These calculated values have been blurred a little, so none is exact

| crystal | case | method | migration barrier (in all three dimensions) [eV] |
|---|---|---|---|
| zinc-blende boron nitride | oxygen hopping between interstitial positions, q = 0 | approximate HSE06 | 2.62 |